According to ML-r²SCAN+rVV10, AgRuO(PO4) in C2/m has a me* of 2.47 m0.

According to ML-r²SCAN+U, double perovskite Pr2CoTiO6 has a me* of 5.8 m0.